Estimates for ideal, clean interfaces

compound & method & remark & W_sep [J/m2] \\
\hline
I4/mmm Sr4As2O (001) covered by Pm-3m TiRe (100) & ML-r2SCAN+rVV10 & this method failed a lab check: work of separation & 1.8 \\
Fd-3m La2Hf2O7(110) on Pnma LaGaO3(100) & ML-r2SCAN+rVV10 & - & 1.1 \\
Au(111) on BaF2(110) (fluorite structure) & ML-r2SCAN+rVV10 & this method failed a lab check: a work of adhesion's change between two substrates & 0.4 \\
Pm-3m FeNi3(110) on Cmc21 BaMgF4(010) & ML-r2SCAN+rVV10 & this method failed a lab check: work of separation & 0.6 \\
Ti(0001) on MgAl2O4(001) (spinel structure) & ML-r2SCAN+rVV10 & this method failed a lab check: a work of adhesion's change between two substrates & 1.6 \\
Ti(0001) on In2O3(01−12) (corundum structure) & ML-r2SCAN+rVV10 & this method failed a lab check: a work of adhesion's change between two substrates & 5 \\
P-3m1 SnSe2 (0001) covered by I4/mmm WSi2 (110) & ML-r2SCAN+rVV10 & this method failed a lab check: work of separation & 1.2 \\
Cmcm YSi(010) on I-42d CuAlTe2(110) & ML-r2SCAN+rVV10 & this method failed a lab check: work of separation & 1.3 \\
P63mc ZnO(10-10) on P63mc AlN(11-20) & ML-r2SCAN+rVV10 & - & 2.2 \\
W(110) on TiSi(210) (FeB structure) & ML-r2SCAN+rVV10 & this method has passed no lab check, and failed one on pairs that react & 4.2 \\
P63/m Nb3Se4 (10-10) covered by P-3m1 HfTe2 (0001) & ML-r2SCAN+rVV10 & - & 0.8 \\
P63mc InN (10-10) covered by P21/c Pd7Se2 (001) & ML-r2SCAN+rVV10 & this method failed a lab check: work of separation & 2 \\
P-1 Mg2V2O7 (001) covered by Pm-3m PrHg (111) & ML-r2SCAN+rVV10 & this method failed a lab check: work of separation & 1.5 \\
Fm-3m HfC(100) on P4132 Mo3Al2C(100) & ML-r2SCAN+rVV10 & - & 3.2 \\
P6/mmm YCo5 (0001) covered by P4/nmm ZrS (001) & ML-r2SCAN+rVV10 & - & 2 \\
Pm-3m PaIr3 (111) covered by P63/mmc Be (0001) & ML-r2SCAN+rVV10 & - & 4 \\
Immm Sr2PdO3 (001) covered by Cmcm YGe3 (001) & ML-r2SCAN+rVV10 & this method failed a lab check: work of separation & 1 \\
F-43m CdS (111)B covered by P-3m1 CaCd2Sb2 (0001) & ML-r2SCAN+rVV10 & - & 0.7 \\
Fddd Sc2Se3 (001) covered by F-43m CdTe (100) & ML-r2SCAN+rVV10 & - & 0.5 \\
Fd-3m ScNi2 (111) covered by Pm-3m ScRh3 (111) & ML-r2SCAN+rVV10 & - & 4.3 \\
R-3m GaGeTe (0001) covered by P63/mmc Zn (0001) & ML-r2SCAN+rVV10 & this method failed a lab check: work of separation & 0.3 \\